Approximate values: calculated results with some random noise added.

The approximate r2SCAN (Ansatz, on a learned potential's structure, mesh ang: 32) segregation energy per defect for Cu Σ3(110) twist GB + S_Cu (large-volume site) is -0.63 eV.
In this work, the segregation energy per defect for Mo Σ3(112) GB + V_Mo (loose site, 2× cell) at the approximate LDA (VASP, on a learned potential's structure, mesh ang: 40) level is 0.09 eV.
With the approximate r2SCAN (VASP, on a learned potential's structure, cutoff ev: 450, mesh ang: 32, semicore: True) functional, the segregation energy per defect for a Σ3(111) twin boundary in Mo with S occupying interstitial position 1 works out to -2.48 eV.
Within approximate LDA (VASP, on a learned potential's structure, grain ang: 15, relaxed ang: 10), the segregation energy per defect for a Σ3(112) twin boundary in Mo with N occupying interstitial position 1 comes to -1.92 eV.
Checked the approximate DFT-r2SCAN segregation energy per defect for a Σ13(510) grain boundary in Mo with O in hole 1 and O in hole 2 and got -2.1 eV.
When a Σ5(210) grain boundary in copper with one sulfur atom in interstitial position 1 and another replacing the host atom at the large-volume site is treated with approximate r2SCAN (VASP, on a learned potential's structure, mesh ang: 32), the segregation energy per defect is about -1.5 eV.
With the approximate HSE06 (Ansatz, on a learned potential's structure, coarse mesh) functional, the segregation energy per defect for the Ru grain boundary on (21-30) with interstitial hole 1 occupied by O works out to about -2.46 eV.
The table lists the approximate DFT-r2SCAN segregation energy per defect for the F-doped Ru (10-14) GB (substitutional, tight site) as -2.65 eV.
If you need the segregation energy per defect for a (11-21) grain boundary in Ru with S in hole 1 and S for its roomy atom and S for its tight atom, approximate r2SCAN (VASP, on a learned potential's structure, coarse mesh) gives -1.80 eV.
